TaAlGe7Mo3N13 in C2/m, #12 by ML-r²SCAN -> bulk resistivity at room temperature 42.4 uOhm cm
Ca2PdO4 (calcium palladium oxide) in Imma, #74 by ML-r²SCAN -> high-frequency dielectric constant 5.24
Hf-Fe-Sn compound Hf2FeSn2 in C2/m, #12 by ML-HSE -> predicted band-gap energy 0.00 eV
AgMg2GaTe4 (silver magnesium gallium telluride) in I-42m, #121, H in an interstitial position by an ML model of the study of a defect (r²SCAN+rVV10, against HSE06's band edges) (remark: further charges may be stable) -> E_form (mid-gap Fermi level, growth conditions favoring the defect) 1.86 eV
monoclinic CuAl (001)/tetragonal WO3 (001) by ML-r²SCAN+rVV10 (remark: this method failed a lab check) -> interface separation energy 1.61 J/m2
LaZrTaN3 in P21/m by ML-GGA-PBEsol -> bulk modulus B 218 GPa
SrZr6O2F22 in P6_3mc, #186 by ML-r²SCAN -> ε(0) 12.0
TaB2Te4H in P2_1, #4 by ML-HSE -> predicted band-gap energy 1.18 eV
Zr-Co-Zn compound Zr6Co2Zn in P-6, #174, neutral Co vacancy, Co-rich regime by ML-r²SCAN -> E_f 1.37 eV
AgMg(110) on B-ended W2B(001) (CuAl2 structure) by ML-r²SCAN+rVV10 (remark: this method failed a lab check) -> work of interfacial separation per unit area 2.50 J/m2
SrSi on ZnO(10-10) by ML-r²SCAN with HSE06 band edges (remark: this method failed a lab check) -> n-type SBH -0.37 eV
Sr5Ta11O32 (strontium tantalum oxide) in Cmmm, #65 by ML-r²SCAN -> enthalpy of formation -3.24 eV per atom